1. ferroelectric orthorhombic ZrO2 (100)/La2Hf2O7 (110): ML-r²SCAN+rVV10 with HSE06 band edges VBM of ZrO2 relative to La2Hf2O7 -0.45 eV